Calculated results with some random noise added

HfO2 [Pca21], Ti on Hf's site next to interstitial O | approximate HSE06 | fixed-charge binding energy for Ti_Hf(-2) + O_i(-2) → Ti_Hf–O_i(-4): -0.56 eV
zircon-type HfSiO4, Ti on Hf's site next to Y on Hf's site | approximate HSE06 | 0/-1 level, VBM-referenced: 1.38 eV
wurtzite AlN [P63mc], nearest-neighbor pair of an Al vacancy and Ge at an Al site | approximate HSE06 | ε(+1/0) above the valence band maximum: 0.53 eV
diamond cubic Si [Fd-3m], complex of an In atom occupying a Si site and Zn in place of one Si atom | approximate HSE06 | binding energy of the neutral pair: 1.14 eV
α-quartz SiO2, 1NN complex of the O monovacancy with the Ge-on-Si substitution | approximate HSE06 | complex binding energy, Ge_Si(0) + v_O(0) → Ge_Si–v_O(0): 1.13 eV
4H-SiC [P63mc], Ti-on-Si substitution immediately neighbouring an interstitial F atom | approximate HSE06 | binding energy (Fermi level at mid-gap): 0.6 eV
ZrSiO4 [I41/amd], Cr migration by the interstitial mechanism, zircon-type, charge +3, unpaired electrons: 3 | approximate HSE06 | migration barrier (along [0 0 1]): 1.85 eV
m-ZrO2, N on O's site next to interstitial H | approximate HSE06 (remark: N_O–H_i(+6) may not be converged) | pair binding energy for a Fermi level at the host's own trapped hole's level: -0.73 eV
alpha-Al2O3, first-neighbour pair formed by a single F atom replacing O and substitutional F on the O site | approximate HSE06 | +2/0 ionization level above the VBM: 6.55 eV
cuprite (Cu2O), Cl on O's site next to Na on Cu's site | approximate HSE06 | equilibrium binding energy at the valence band's top: 0.16 eV
GaN [P63mc], Al migration by the vacancy mechanism, wurtzite, on Ga's site, paired with a vacancy of Ga, charge -3 | approximate HSE06 | migration barrier (within the (0 0 1) plane): 1.81 eV
cubic Sc2O3 [Ia-3], empty Sc lattice site and F occupying one O site side by side | approximate HSE06 | binding energy of the neutral pair: 4.16 eV
hexagonal La2O3 [P-3m1], N_O-N_O pair | approximate HSE06 (remark: N_O–N_O(+4) may not be converged; a level of N_O–N_O may be missing) | ε(+4/+3) − E_V: 1.5 eV
bulk 2H-WSe2, O_Se-P_Se complex | approximate HSE06 | charge-neutral pair binding energy: -0.35 eV
GeO2 [P42/mnm], vanadium migration by the interstitial mechanism, rutile, charge +3, unpaired electrons: 2 | approximate r²SCAN | ΔE$_{m}$ ([0 0 1] direction): 0.66 eV
bixbyite Y2O3, nearest-neighbor pair of Zr replacing an Y atom and F in place of one O atom | approximate HSE06 | fixed-charge binding energy (q = +1): -0.03 eV